Learned estimates of DFT results for materials that may not exist (not simulated directly):

Compound  Space group  Case  Method  Electron affinity (EA) [eV]
orthorhombic CuBaH3  Cmc2_1, #36  (100)-oriented surface, from the bulk band edges  ML-r2SCAN meta-GGA  1.6
triclinic Li2Ba2O6  P-1, #2  (100)-oriented surface, from the bulk band edges  ML-r2SCAN meta-GGA  1.4
tetragonal In2CdGeP4  I-42m, #121  (101)-oriented surface, from the bulk band edges  ML-HSE06 hybrid DFT  3.8
InSnF7  P21  (001) surface, from the bulk band edges  ML-HSE06 hybrid DFT  6.6